# Output of a DFT surrogate for possibly hypothetical materials

ML-r2SCAN run on MnCu2Hg in Fm-3m, (331) surface finished: specific surface energy = 1.17 J m⁻²
ML-r2SCAN run on Fe8Mg in R-3, (0001) surface finished: specific surface energy = 2.09 J m⁻²
ML-r2SCAN run on (211)-oriented In2O7Ti2 surface in Fd-3m finished: specific surface energy = 1.19 J m⁻²
ML-r2SCAN run on (10-12)-oriented BaCaO8W2 surface in P-3m1 finished: specific surface energy = 0.39 J m⁻²
ML-PBEsol run on (124)-oriented As4O surface in Amm2 finished: specific surface energy = 0.21 J m⁻²
ML-r2SCAN run on (11-23)-oriented Ge3Rh2 surface in R-3c finished: specific surface energy = 0.98 J m⁻²
ML-r2SCAN run on (10-10)-oriented Ga6Mo2Nb3Ti10 surface in P-62m finished: specific surface energy = 2.12 J m⁻²
ML-r2SCAN+rVV10 run on (100)-oriented spinel MgS4Sc2 surface finished: specific surface energy = 0.83 J m⁻²
ML-r2SCAN run on (110)-oriented Bi12O20Zr sillenite surface finished: specific surface energy = 0.52 J m⁻²
ML-r2SCAN run on (010)-oriented Hf2P4Pd4Zr surface in Pm finished: specific surface energy = 1.52 J m⁻²
ML-r2SCAN run on (210)-oriented CaGeO6SrTi surface in Pc finished: specific surface energy = 1.23 J m⁻²
ML-r2SCAN run on (211)-oriented KNdO8W2 surface in I-4 finished: specific surface energy = 0.69 J m⁻²